Predictions of a model fitted to DFT for known or invented materials (not simulated directly).

Calculations on Ra2In2O3 (space group C2/m, no. 12) with ML-r²SCAN yield an absolute infrared intensity of the most intense band of 1319 km/mol.
Calculations on KPa(AsO4)2 (space group P63/mmc, no. 194) with ML-r²SCAN yield an absolute infrared intensity of the most intense band of 4234 km/mol.
Calculations on AgAl2O4 (space group P21/m) with ML-r²SCAN yield an absolute infrared intensity of the most intense band of 1418 km/mol.
With ML-r2SCAN+rVV10 and r2SCAN, we obtain for NaAsS2 (space group Cc, no. 9) an absolute infrared intensity of the most intense band of 226 km/mol.
With ML-r2SCAN+U and HSE06, we obtain for Nd2Co(SO4)2(TeO3)2 (space group P-1, no. 2) an absolute infrared intensity of the most intense band of 2466 km/mol.
With ML-r2SCAN+U and HSE06, we obtain for Cd(FeF4)2 (space group Pnma, no. 62) an absolute infrared intensity of the most intense band of 769 km/mol.
With ML-r²SCAN, we obtain for CdGaPSe (space group R3m, no. 160) an absolute infrared intensity of the most intense band of 482 km/mol.
Calculations on Y2Ta2TiO10 (space group P-1, no. 2) with ML-r²SCAN yield an absolute infrared intensity of the most intense band of 2468 km/mol.
Calculations on La2O3 (space group Ia-3) with ML-r²SCAN yield an absolute infrared intensity of the most intense band of 1904 km/mol.
With ML-r2SCAN+rVV10 and r2SCAN, we obtain for Ca4As2S (space group Fd-3m, no. 227) an absolute infrared intensity of the most intense band of 1229 km/mol.
With ML-r2SCAN+rVV10 and r2SCAN, we obtain for KPb2Br5 (space group I4/mcm, no. 140) an absolute infrared intensity of the most intense band of 364 km/mol.
Calculations on Co2GeF6 (space group P-1, no. 2) with ML-r²SCAN yield an absolute infrared intensity of the most intense band of 448 km/mol.
With ML-r²SCAN, we obtain for KSbF6 (potassium hexafluoroantimonate) (space group R-3, no. 148) an absolute infrared intensity of the most intense band of 473 km/mol.
Calculations on BaZn2P2 (space group P-3m1, no. 164) with ML-r²SCAN yield an absolute infrared intensity of the most intense band of 1633 km/mol.
With ML-r2SCAN+rVV10 and r2SCAN, we obtain for K2P3 (space group Fmmm, no. 69) an absolute infrared intensity of the most intense band of 127 km/mol.
With ML-r²SCAN, we obtain for BaP (space group P-62m) an absolute infrared intensity of the most intense band of 225 km/mol.
Calculations on RbGe3TaO9 (space group P-6c2) with ML-r²SCAN yield an absolute infrared intensity of the most intense band of 3860 km/mol.
With ML-r²SCAN, we obtain for Be15Zn6BN15 (space group P21/m) an absolute infrared intensity of the most intense band of 5031 km/mol.
With ML-r²SCAN, we obtain for LiSc(CO3)2 (space group C2/c, no. 15) an absolute infrared intensity of the most intense band of 3189 km/mol.
With ML-r2SCAN+rVV10 and r2SCAN, we obtain for TlCu2TaTe4 (space group Ama2, no. 40) an absolute infrared intensity of the most intense band of 84 km/mol.
With ML-r2SCAN and PBEsol+U, we obtain for Mg4FeGe2S7 (space group C2, no. 5) an absolute infrared intensity of the most intense band of 765 km/mol.
With ML-r²SCAN, we obtain for Na5(PS4)Te (space group P4/nmm) an absolute infrared intensity of the most intense band of 898 km/mol.
With ML-r²SCAN, we obtain for HAlCl4 (space group Immm, no. 71) an absolute infrared intensity of the most intense band of 1376 km/mol.
With ML-r2SCAN+U and PBEsol+U, we obtain for YSc2Ga2Cu3O12 (space group Im-3) an absolute infrared intensity of the most intense band of 6867 km/mol.